Ti7Ni9Ge2Pt2S4 (R-3m), (10-11) surface; ML-DFT (r2SCAN); WF 4.24 eV
TlP4N7 (Pmn21, No. 31); ML-hybrid DFT (HSE06); estimated Eg 4.61 eV
GaN(10-10)–NbN interface; ML-DFT (r2SCAN); interfacial energy per unit area (γ_int) 0.42 J/m2
LaSi2 on ZnTe(110); ML-DFT (r2SCAN); interfacial energy per unit area (γ_int) -0.40 J/m2
Ga3BAs3S4(001) surface (P21/c, No. 14), from the bulk band edges; ML-hybrid DFT (HSE06); E_vac − E_VBM 6.00 eV
Sr3SeO6 (R-3, No. 148); ML-DFT (r2SCAN); hole eff. mass 4.9 m₀
monolayer phosphorene on Y(10-10); ML-r2SCAN+rVV10 with HSE06 band edges (remark: this method failed a lab check); n-type SBH 0.88 eV
RuRe2O6 (Pbcn); ML-DFT (r2SCAN); estimated Eg 0.00 eV
4H-structured SiC(10−10)–Mo(110) interface; ML-r2SCAN+rVV10 with HSE06 band edges; n-type SBH 1.56 eV
corundum-structured Al2O3(11−20)–Sr(001) interface; ML-r2SCAN+rVV10 with HSE06 band edges; n-type SBH 2.22 eV
AuPd2LaBa12 (P-31c, No. 163); ML-DFT (r2SCAN) (remark: without LO-TO splitting); ω_max(Γ) 120 1/cm
Li2CoSnO4 (C2); ML-r2SCAN+U; effective mass of electrons 0.44 m₀
stack of two Pt2TlS3 monolayers; ML-r2SCAN+rVV10 (remark: this method failed a lab check); W_sep 0.486 J/m2
Cd6S6HF (Pmc21, No. 26); ML-HSE06+D3; estimated Eg 2.25 eV
W3Pt4Re5Zn4Zr6 (R-3m, No. 166); ML-DFT (r2SCAN); E_form -0.51 eV/atom
bcc Nb(100) on trigonal CaMg2As2(0001); ML-r2SCAN+rVV10 with HSE06 band edges (remark: this method failed a lab check); n-type SBH 0.38 eV